Surrogate-model predictions

Compound  Symmetry  System  Functional  Remark  Result
CaF2  Fm-3m  complex of substitutional Mn on the Ca site and the Te_F substitutional defect at nearest-neighbour separation  ML-predicted HSE06  -  binding energy in the neutral charge state 1.73 eV
bulk 2H-WSe2  -  O atom occupying a Se site beside an As atom occupying a W site  ML-predicted HSE06  -  binding energy (positive if they attract) (Fermi level at the valence band's top) -0.07 eV
β-Ga2O3  -  K_i defect and one Mo atom in place of a host Ga atom on neighbouring sites  estimated HSE06  shallow levels aren't counted  +4/+3 thermodynamic level (from VBM) 1.03 eV
SnO  P4/nmm  migration of interstitial N, tetragonal, charge +1  surrogate r2SCAN  -  rate-limiting migration barrier 1.28 eV
zircon-type HfSiO4  -  complex of an In dopant on a Hf site and interstitial vanadium  ML-HSE06  shallow levels aren't counted  (-/2-) CTL above the VBM 6.29 eV
β-Si3N4  -  Ge occupying one Si site directly beside Sn occupying one Si site  ML-estimated HSE06  shallow levels aren't counted  transition level above valence band (0/-2) 4.2 eV
monoclinic HfO2  P21/c  Br in place of one O atom paired with an O vacancy  estimated HSE06  shallow levels aren't counted  position of the 0/-1 level above the VBM 5 eV
bulk 2H-WS2  -  interstitial Mn next to an extra C atom between lattice sites  surrogate HSE06  -  binding energy (positive if they attract) (C_i(0) + Mn_i(0) → C_i–Mn_i(0)) 2.41 eV
wurtzite GaN  -  nearest-neighbor pair of an Y atom occupying a Ga site and O in place of one N atom  estimated HSE06  -  complex binding energy for total charge +1 0.45 eV
orthorhombic Si2N2O  -  Li_Si-Na_i pair  ML-estimated HSE06  -  binding energy associated with Li_Si(-1) + Na_i(+1) → Li_Si–Na_i(0) 1.88 eV
alpha-Al2O3  -  O at an interstitial site with one Zn atom in place of a host Al atom as its nearest neighbour  estimated HSE06  shallow levels aren't counted  ε(0/-1) referenced to the valence band edge 1.93 eV
diamond-cubic Ge  -  Ga replacing a Ge atom next to Sr at a Ge site  surrogate HSE06  -  Fermi-level-dependent binding energy at mid-gap 0.52 eV
baddeleyite (ZrO2)  -  P atom occupying a Zr site beside La in place of one Zr atom  ML-HSE06  -  binding energy (positive if they attract) (La_Zr(0) + P_Zr(+2) → La_Zr–P_Zr(+2)) 0.79 eV
hexagonal BN  -  N_B-S_N complex  ML-HSE06  shallow levels aren't counted  0/-1 thermodynamic level (from VBM) 4.42 eV
zinc-blende ZnSe  F-43m  complex of substitutional sulfur on the selenium sublattice and a missing selenium atom  ML-estimated HSE06  -  binding energy with pair and constituents neutral 0.15 eV
wurtzite AlN  P63mc  C_Al-Y_Al complex  ML-HSE06  -  binding energy of the complex formed via C_Al(+2) + Y_Al(0) → C_Al–Y_Al(+2) 0.72 eV